At the ML-HSEsol level, tetragonal Fe7SnBe7Cu16CaTe32 (space group P-42m) shows a density ρ of 6.0 g/cm3.

According to ML-r2SCAN, monoclinic SrKPO4 (space group P2_1/m) has a density ρ of 3.4 g/cm3.

According to ML-r2SCAN, monoclinic IrPd3Ca (space group P2_1) has a density ρ of 11 g/cm3.

At the ML-r2SCAN level, tetragonal Pt6Fe4Ga2Ti5Ta (space group P4/mmm) shows a density ρ of 12 g/cm3.

According to ML-r2SCAN, orthorhombic GaBa4Si3 (space group Pmm2) has a density ρ of 4.4 g/cm3.

At the ML-HSE06+D3 level, CsDyO2 (space group R-3m) shows a density ρ of 7.8 g/cm3.

At the ML-r2SCAN level, monoclinic Ti5Mn3O16 (space group Cm) shows a density ρ of 4.2 g/cm3.

According to ML-r2SCAN, orthorhombic SrO2 (space group Immm) has a density ρ of 4.4 g/cm3.

At the ML-r2SCAN level, monoclinic HfSbO5 (space group C2/c) shows a density ρ of 7.1 g/cm3.

According to ML-r2SCAN+U, rhombohedral Mo3Cu4O8 (space group R32) has a density ρ of 5.7 g/cm3.

According to ML-r2SCAN, orthorhombic Bi2Ni4Cd8Ti2As3 (space group Pmm2) has a density ρ of 8.3 g/cm3.

At the ML-r2SCAN level, cubic Rh4Ga3SrO14 (space group P-43m) shows a density ρ of 6.5 g/cm3.